Estimated by a model fitted to DFT

Task: estimate the ML-estimated r²SCAN result for Pd diffusing interstitially in monoclinic hafnia (space group No. 14) (net charge 0).
Answer: migration barrier 2.24 eV

Task: estimate the ML-predicted HSE result for a Si vacancy defect next to a substitutional In impurity at the C site in 3C-silicon carbide (space group No. 216).
Answer: pairing energy for In_C^{•} + v_Si^{×} → (In_C-v_Si)^{•} (positive means attraction) 4.97 eV

Task: estimate the ML-predicted HSE result for F at an interstitial site next to a substitutional Sn impurity at the Ga site in beta-gallium(III) oxide.
Answer: pairing energy for Sn_Ga^{•} + F_i^{×} → (Sn_Ga-F_i)^{•} (positive means attraction) 0.02 eV

Q: What does estimated HSE give for F at an interstitial site next to a substitutional Mg impurity at the Al site in sapphire (aluminum oxide) (remark: shallow levels aren't counted)?
A: The (2-/-) charge transition level below the CBM is 5.64 eV.

Q: What does surrogate HSE give for H at an interstitial site next to I on a lattice site in diamond cubic silicon (space group No. 227) (remark: shallow levels aren't counted)?
A: The (0/+) charge transition level above the VBM is 1.04 eV.

Q: What does estimated HSE give for a substitutional Y impurity at the Ga site next to antisite As on the In sublattice in CuAu-I ordered In0.5Ga0.5As (space group No. 115) (long-range-ordered alloy)?
A: The pairing energy for As_In^{••} + Y_Ga^{×} → (As_In-Y_Ga)^{••} (positive means attraction) is 0.27 eV.

Task: estimate the ML-HSE result for Zn-vacancy-assisted migration of Zn-site Lu in zinc-blende ZnSe (space group No. 216) (singly negative).
Answer: migration barrier 1.69 eV

Task: estimate the surrogate HSE result for a substitutional Lu impurity at the Si site next to a substitutional Li impurity at the Si site in quartz (silica) (space group No. 154).
Answer: pairing energy for n-type limit, EF = Ec (positive means attraction) -1.78 eV